Machine-learning estimates, not calculations

Crystal  Functional  Remark  W_sep [J m⁻²]
cubic Li2S(110) covered by tetragonal AlInP2(100) [zincblende (110)]  ML-estimated r²SCAN+rVV10  -  1.48
tetragonal SnO(001) covered by cubic Si(110)  ML-estimated r²SCAN+rVV10  -  0.89
P4/mmm FePt(001) on P41212 MgAs4(100)  ML-estimated r²SCAN+rVV10  this method failed a lab check: work of separation  3.27
TiN(001)/Ta2Si(101)  ML-estimated r²SCAN+rVV10  this method has passed no lab check, and failed one on pairs that react  3.01
stannite-type Cu2CdSnTe4(001) covered by hexagonal NbN(10-10)  ML-estimated r²SCAN+rVV10  this method failed a lab check: work of separation  0.63
double perovskite Ca3WO6(010) covered by B2 NdCd(110)  ML-estimated r²SCAN+rVV10  this method failed a lab check: work of separation  1.83
Im-3m Ta(111) on I41/amd Sn(110)  ML-estimated r²SCAN+rVV10  -  3.41
thortveitite-type In2Si2O7(010) covered by rhombohedral LiTaO3(11-20)  ML-estimated r²SCAN+rVV10  -  1.42